{"formula": "ordered NaSr0.5Ca0.5Br3", "sg": "Fm-3m", "xc": "ML-HSE06", "estimated bandgap [eV]": 5.62}
{"formula": "NaGdGe28Te6S24", "sg": "Pm", "xc": "ML-HSE06", "estimated bandgap [eV]": 1.27}
{"formula": "Ba3BiRhO6", "sg": "R-3c", "xc": "ML-HSE06", "estimated bandgap [eV]": 3.02}
{"formula": "In2Ag4Hg2Cl9", "sg": "F-43m", "xc": "ML-HSE06", "estimated bandgap [eV]": 0.00}
{"formula": "C13H14N2O6", "sg": "P1", "xc": "ML-HSE06+D3", "estimated bandgap [eV]": 3.55}
{"formula": "BaCaBi2S5", "sg": "Pnma", "xc": "ML-HSE06+D3", "estimated bandgap [eV]": 2.09}
{"formula": "AgBeCl3", "sg": "C2", "xc": "ML-HSE06", "estimated bandgap [eV]": 4.92}
{"formula": "Mo2CrHg3B6As12", "sg": "P-62m", "xc": "ML-HSE06", "estimated bandgap [eV]": 0.00}
{"formula": "Be3Zn4CoTe6Se2", "sg": "Pnma", "xc": "ML-HSE06", "estimated bandgap [eV]": 2.15}
{"formula": "RbTl3Sb2Te3Se4", "sg": "Immm", "xc": "ML-HSE06", "estimated bandgap [eV]": 0.63}
{"formula": "K5V10O27Br", "sg": "Pm", "xc": "ML-DD-RSH-CAM", "estimated bandgap [eV]": 4.26}
{"formula": "Hg2TeBrCl", "sg": "P312", "xc": "ML-HSE06", "estimated bandgap [eV]": 2.60}
{"formula": "MoO2-type TcO2", "xc": "ML-DD-r2SCANH with spin-orbit coupling", "estimated bandgap [eV]": 1.29}
{"formula": "SrNd2O4", "sg": "Fd-3m", "xc": "ML-GW (G0W0 from r2SCAN)", "remark": "4f levels left out", "estimated bandgap [eV]": 5.65}
{"formula": "Na4At2ClF", "sg": "P2/m", "xc": "ML-HSE06", "estimated bandgap [eV]": 3.44}
{"formula": "Cu2HfSe3", "sg": "C2/m", "xc": "ML-HSE06", "estimated bandgap [eV]": 1.31}
{"formula": "LiNdCl4", "sg": "Aem2", "xc": "ML-HSE06", "remark": "4f levels left out", "estimated bandgap [eV]": 5.32}
{"formula": "BiIn2Se4", "sg": "I4/m", "xc": "ML-HSE06", "estimated bandgap [eV]": 2.01}
{"formula": "Rb8Ba6O3S12", "sg": "P2", "xc": "ML-HSE06", "estimated bandgap [eV]": 2.78}
{"formula": "CaLaHfScN4", "sg": "P63mc", "xc": "ML-DD-RSH-CAM", "estimated bandgap [eV]": 1.53}
{"formula": "UMnSb3", "sg": "Cmcm", "xc": "ML-HSE06", "estimated bandgap [eV]": 0.00}
{"formula": "CaAuLa", "sg": "P63mc", "xc": "ML-HSE06", "estimated bandgap [eV]": 0.00}
{"formula": "SrSnO2", "sg": "Pmmn", "xc": "ML-evGW0", "estimated bandgap [eV]": 2.45}
{"formula": "Na3Ca4Mn2Cr3Cl24", "sg": "R3c", "xc": "ML-HSE06", "estimated bandgap [eV]": 3.12}